A fitted model's guesses for materials that may not exist.

Cd5Sc6Se (Cmmm) by ML-r2SCAN meta-GGA -> vF,rms 3.05 ×10⁵ m/s
Zr3AsSe2 (R-3m) by ML-r2SCAN meta-GGA -> vF,rms 4.58 ×10⁵ m/s
Ag5InZnTiHfGe2 (Pm) by ML-r2SCAN meta-GGA -> vF,rms 4.58 ×10⁵ m/s
Cu2Nb6Ti (C2/m) by ML-r2SCAN meta-GGA -> vF,rms 3.34 ×10⁵ m/s
Ag8CoCa4SrN2 (R3m) by ML-r2SCAN meta-GGA -> vF,rms 4.18 ×10⁵ m/s
CoNb2Zr (P2_1/m) by ML-r2SCAN meta-GGA -> vF,rms 2.89 ×10⁵ m/s
Ni2GaB (P6_222) by ML-r2SCAN meta-GGA -> vF,rms 2.67 ×10⁵ m/s
Zn4PdRh3 (P4/mmm) by ML-r2SCAN meta-GGA -> vF,rms 6.89 ×10⁵ m/s
Ir2Sr3Sb4 (C2/m) by ML-r²SCAN+rVV10 -> vF,rms 3.93 ×10⁵ m/s
Zn3Y4Ir (P4/mmm) by ML-r2SCAN meta-GGA -> vF,rms 4.27 ×10⁵ m/s
NbLa3C4 (Pmn2_1) by ML-r2SCAN meta-GGA -> vF,rms 2.35 ×10⁵ m/s
ZnY3Hf8 (P3m1) by ML-r2SCAN meta-GGA -> vF,rms 2.09 ×10⁵ m/s